Surrogate-model predictions

Cmcm BaPd(010) on F-43m AlSb(110); ML-r2SCAN+rVV10 (remark: this method failed a lab check: work of separation); ideal work of separation 1.01 J m-2
Ti(0001) with a Rh(111) overlayer; ML-r2SCAN+rVV10; ideal work of separation 6.19 J m-2